{"formula": "CrCO2", "sg": "P21/c", "xc": "ML-r²SCAN", "static relative permittivity": 8}
{"formula": "aluminum chromium oxide (Al2Cr4O9)", "sg": "P-3c1", "xc": "ML-r²SCAN+U and HSE06", "static relative permittivity": 11}
{"formula": "B13C3N12", "sg": "Pnnm", "xc": "ML-r²SCAN", "static relative permittivity": 7}
{"formula": "Ba2InYTe4", "sg": "Cc", "xc": "ML-r²SCAN and r²SCAN+rVV10", "static relative permittivity": 20}
{"formula": "CdBiO2Br", "sg": "Amm2", "xc": "ML-r²SCAN and HSE06", "static relative permittivity": 18}
{"formula": "TlCu(SO4)(OH)", "sg": "P21/m", "xc": "ML-r²SCAN and HSE06", "static relative permittivity": 13}
{"formula": "SbO5As", "sg": "C2/c", "xc": "ML-r²SCAN", "static relative permittivity": 8}
{"formula": "MoCa2SO5", "sg": "Ima2", "xc": "ML-r²SCAN+U and HSE06", "static relative permittivity": 13}
{"formula": "BaAg2Sb12P4Os3", "sg": "P-1", "xc": "ML-r²SCAN", "static relative permittivity": 35}
{"formula": "strontium samarium yttrium oxide (Sr6Sm3YO12)", "sg": "R-3c", "xc": "ML-r²SCAN+U and HSE06", "static relative permittivity": 18}
{"formula": "cesium lanthanum gallium phosphide (CsLa3GaP8)", "sg": "P21/c", "xc": "ML-r²SCANh", "static relative permittivity": 15}
{"formula": "CaMg2O5", "sg": "Cmcm", "xc": "ML-r²SCAN+U and HSE06", "static relative permittivity": 9}
{"formula": "BaBe2Se3", "sg": "Immm", "xc": "ML-r²SCAN+rVV10", "static relative permittivity": 14}
{"formula": "CuGaLi2SbSe2", "sg": "P4/n", "xc": "ML-r²SCAN", "static relative permittivity": 14}
{"formula": "Pb3CrO6", "sg": "R3", "xc": "ML-HSE06", "static relative permittivity": 32}
{"formula": "thallium manganese calcium telluride (Tl2MnCaTe4)", "sg": "I-42m", "xc": "ML-r²SCAN+rVV10, with PBEsol+U's ε∞", "static relative permittivity": 26}
{"formula": "Ti2GeO6", "sg": "Cc", "xc": "ML-r²SCAN", "static relative permittivity": 18}
{"formula": "hafnium rhodium gallium antimonide (Hf2Rh2GaSb)", "sg": "I-42d", "xc": "ML-r²SCAN", "static relative permittivity": 22}
{"formula": "SnGa2GeO6", "sg": "Pccn", "xc": "ML-r²SCAN+U and HSE06", "static relative permittivity": 12}
{"formula": "CuP2NH2Br", "sg": "P-1", "xc": "ML-r²SCAN and r²SCAN+rVV10", "static relative permittivity": 6.2}
{"formula": "calcium bismuth zirconium sulfide (CaBi2ZrS6)", "sg": "P-3m1", "xc": "ML-r²SCAN and r²SCAN+rVV10", "static relative permittivity": 38}
{"formula": "ZnBeSi2Sb4", "sg": "P1", "xc": "ML-r²SCAN", "static relative permittivity": 14}
{"formula": "PtNaAtO6", "sg": "P312", "xc": "ML-r²SCAN", "static relative permittivity": 10}
{"formula": "cesium lutetium oxide (CsLuO2)", "sg": "C2/m", "xc": "ML-r²SCAN", "static relative permittivity": 15}